# Learned estimates of DFT results for known or invented materials (not simulated directly)

We ran ML-r2SCAN+rVV10 with HSE06 band edges on substitutional Rh on the Th site in LiTlThSe₃ (Cmcm) (remark: further charges may be stable) and found that its (0/-1) CTL below the CBM is 1.89 eV.
We ran ML-r2SCAN on Ag₄NaSb₃O₁₂ (Im3̄m) and found that its R(450 nm) is 15.8 %.